Learned estimates of DFT results for possibly hypothetical materials:

- Lu₂IrPt (space group Fm-3m, cubic), (1 1 0) facet: ML-RPBE E_ads(N) from RPBE -0.5 eV
- FeAs (space group Pnma), (011) surface: ML-r²SCAN E_ads of CO (r2SCAN) -1.5 eV
- CaZrO3 (space group Pnma), (001) surface: an ML model of the study of adsorption in HSE06+D4 (starting from r2SCAN's structures) hydrogen adsorption energy E_ads at the HSE06-D4 level 0.9 eV
- PdNiCu (space group I4mm, tetragonal), (1 1 0) facet: ML-RPBE E_ads(H) from RPBE -0.3 eV
- Zr₂YPt₂ (space group C2/m, monoclinic), (0 1 0) facet: ML-r²SCAN E_ad of F using r²SCAN -3.0 eV
- MoMnP (space group P-62m, hexagonal), (10-10) facet: ML-RPBE E_ads(O) from RPBE -1.1 eV
- TeBr₄ (space group Ama2, orthorhombic), (1 0 1) facet: an ML model of the study of adsorption in HSE06 (starting from r2SCAN's structures) HSE06 adsorption energy of CO 0.0 eV
- Cs₂K₄La₃Ce₃O₁₂ (space group P2/m, monoclinic), (1 0 -2) facet: ML-RPBE E_ads of CH₃ (RPBE) 0.6 eV
- Ni₆Au₃Ga₂ (space group P-1, triclinic), (0 0 1) facet: ML-RPBE E_ads of HCOO (RPBE) -0.1 eV
- Ac₅Ir₂O₁₂ (space group C2/m, monoclinic), (1 1 -2) facet: ML-r²SCAN E_ad of N using r²SCAN 1.2 eV
- CrP₂ (space group C2/m, monoclinic), (2 0 -1) facet: ML-r²SCAN E_ad of H using r²SCAN -0.2 eV
- Sc₃Ti₄Nb₂P₄Pd (space group P4/nmm, tetragonal), (1 1 1) facet: ML-RPBE E_ads(H) from RPBE -1.0 eV